| crystal | space group | functional | predicted electronic band gap [eV] |
|---|---|---|---|
| Cu<sub>2</sub>TlO<sub>4</sub> | C2/c | ML-HSE06 hybrid DFT | 1.35 |